Output of a DFT surrogate for known or invented materials (not simulated directly)

ML-r2SCAN gives a-Na$_{72}$Ta$_{28}$ (remark: a learned potential made the glass; the modulus is about 15% above a fully relaxed glass's) a tensile modulus of 22.3 GPa.
ML-r2SCAN predicts that non-crystalline W$_{54}$B$_{41}$Ir$_5$ (remark: a learned potential made the glass; the modulus is about 15% above a fully relaxed glass's) has a tensile modulus of 294 GPa.